Estimates, from a fitted model

# ML-estimated indentation hardness [GPa]; ML-estimated Debye characteristic temperature [K]; ML-estimated thermal conductivity [W/m·K]; ML-estimated thermal expansion coefficient [10⁻⁶/K]; ML-estimated volume per atom [Å³]
NiMg4Ru2H13 = 3.6, 540, 2.89, 19.5, 8.4
Sn0.11Ge0.89Sb2O4 = 4.0, 280, 1.82, 11.6, 16.2
AgHgTbS3 = 1.5, 190, 0.62, 11.7, 22
TaNbGaW = 6.7, 310, 18.5, 7.0, 16.5
Cu2ZnH6 = 2.3, 350, 3.84, 19.7, 8.8
Dy0.9Ho0.1 = 0.55, 180, 7.7, 10.1, 31
Ni2Cl2O = 2.6, 280, 5.1, 16.3, 16.3
Sc2AlBPd5 = 6.3, 300, 16.7, 12.9, 14.7
PbMgO3 = 6.2, 410, 6.4, 9.1, 12.0
CeC = 6.7, 290, 10.6, 9.1, 18.9
GaC2N7 = 3.2, 310, 5.1, 19.8, 15.3
TiGeO4 = 11, 680, 4.97, 6.9, 10.1
BaNi3Sn4O12 = 10, 490, 4.42, 9.1, 11.7
Nb17Ge31 = 9, 480, 15.1, 10.7, 16.3
Zr1.98Ni2Sn1.02 = 10, 360, 15.1, 10.8, 17.1
Ge4C = 10, 440, 21.0, 6.3, 17.8
Zr3GeC2 = 4.1, 560, 27.0, 7.5, 15.0
Rb2NiAs2 = 2.1, 170, 1.25, 29.3, 29
La7Ga6 = 2.8, 220, 1.36, 12.6, 28
NaGaP2Se6 = 2.0, 180, 1.08, 18.2, 25
W3Si (Pm-3n, No. 223) = 16, 440, 35.9, 5.6, 14.7
TaNS (P2_1/c, No. 14) = 10, 380, 9.7, 6.7, 14.7
LaGeRh0.8Pt0.2 = 4.7, 240, 2.50, 11.4, 22
Sn4CoFeMnNi (Pm-3m, No. 221) = 4.0, 260, 8.6, 15.3, 17.1